# Neural-network predictions for possibly hypothetical materials

formula; symmetry; theory; integrated intensity of the strongest infrared absorption band [km/mol]
Cl2 F12 Pb7; #174; ML-r²SCAN and HSE06; 1400
B6 Ca1 Mg6 O18 Sn1; #148; ML-r2SCAN; 7543
CsBa7LiHg14O43; C2/c; ML-r2SCAN; 2197
Rb2AgTaS4; Fddd; ML-r2SCAN; 407
silver molybdenum selenide (Ag₂MoSe₄); #121; ML-r²SCAN+rVV10 and r²SCAN; 259
Nd2 O9 Si3; #193; ML-r2SCAN; 2940
Dy1 Er1 Li2 O8 S8 Te4; #8; ML-r2SCAN; 2081
chromium cobalt oxide (CrCoO₃); #185; ML-r²SCAN+U and HSE06; 1024
MgGe2O5; Pbam; ML-r2SCAN; 922
KAlBr₄ (potassium tetrabromoaluminate); #52; ML-r²SCAN+U+rVV10 and HSE06; 215
barium bismuth phosphide (Ba₃BiP); #62; ML-r²SCAN+rVV10 and r²SCAN; 460
gallium fluoride (Ga₃F₈); #139; ML-r²SCAN and HSE06; 713